A fitted model's guesses for real and hypothetical materials (not calculations):

When Sr0.5Pb0.5HfO3/La0.5Y0.5ScO3 on KNbO3(001) is calculated with an ML model of a dielectric-dependent hybrid with spin–orbit coupling (remark: this method failed a lab check), the barrier height for holes going from Sr0.5Pb0.5HfO3 to La0.5Y0.5ScO3 is 0.69 eV.
When triclinic C16H12O2Se in P-1, no. 2 is calculated with ML-r²SCAN+rVV10, the ΔEf is -0.07 eV/atom.
When orthorhombic cadmium chromate (CdCrO4) in Cmcm, no. 63 is calculated with ML-r2SCAN, the r2SCAN-calculated ε_inf is 3.90.
We ran ML-r²SCAN+rVV10 on orthorhombic plutonium monoantimonide (PuSb) in Pmmm, no. 47 and found that its plasma frequency is 2.29 eV.
We ran ML-r2SCAN on a-HfO2 covered by CuTi, with 4.5 interfacial O atoms per nm² (remark: a learned potential made the glass) and found that its work of adhesion Wad for rigid separation is 3.76 J/m^2.
We ran ML-HSE06 on AgPdAuF6 in P21 and found that its estimated Eg is 1.69 eV.
We ran ML-r2SCAN on orthorhombic TbThNi2 intermetallic in Amm2, no. 38 and found that its shear modulus G is 23.1 GPa.
We ran ML-r²SCAN+rVV10 with HSE06 band edges on tin replacing bismuth in monoclinic Bi1 Sb1 Te3 in P2/m, no. 10 (remark: further charges may be stable) and found that its charge-state transition level (0/−) referenced to the VBM is 0.00 eV.
When amorphous 77Al2O3-23Ga2O3 (mol%) is calculated with ML-r²SCAN+rVV10 (remark: a learned potential made the glass), the mass density is 3.67 g/cm^3.
When the (010) surface of Ba7IrO2(O2)7 in Cm is calculated with ML-r2SCAN, the E_vac − E_VBM is 3.91 eV.
We ran ML-r2SCAN on the (331) face of cubic manganese ruthenium arsenide Mn2RuAs in F-43m, no. 216 and found that its surface energy is 1.13 J/m^2.
We ran ML-r2SCAN on amorphous Ge34Se27As31Te8 (remark: a learned potential made the glass) and found that its dielectric constant κ (static) is 17.6.
We ran ML-DD-RSH-CAM on nitrogen replacing sulfur in tetragonal copper zinc aluminum sulfide CuZn2AlS4 in I-42m, no. 121 (remark: further charges may be stable) and found that its charge-state transition level (0/−) referenced to the VBM is 1.87 eV.
When a neutral oxygen vacancy in orthorhombic strontium titanium beryllium oxide SrTi2Be2O8 in Fdd2, no. 43 (O-rich) is calculated with ML-HSE06, the E_form is 0.42 eV.
We ran ML-r²SCAN with HSE06 band edges on NiGa on Ge(111) (remark: this method failed a lab check) and found that its φBn is 0.61 eV.
When Sc4C3(100) (I-43d) with a HfRu(110) (Pm-3m) overlayer is calculated with ML-r²SCAN+rVV10 (remark: this method failed a lab check), the W_sep is 2.85 J/m^2.